Estimates from a network trained on simulations for possibly hypothetical materials (not simulated directly):

We ran ML-HSE06 + spin-orbit coupling on the Al₀.₆₈₇₅In₀.₃₁₂₅Sb/InSb₀.₁₂₅P₀.₈₇₅ interface, strained to GaSb (001) (remark: this method failed a lab check) and found that its valence-band edge of In₀.₃₁₂₅Al₀.₆₈₇₅Sb above that of InP₀.₈₇₅Sb₀.₁₂₅ is 0.5 eV.
We ran ML-HSE06 + spin-orbit coupling on GaP/GaAs0.5P0.5 on AlP(001) (remark: this method failed a lab check) and found that its valence-band edge of GaP above that of GaAs₀.₅P₀.₅ is -0.4 eV.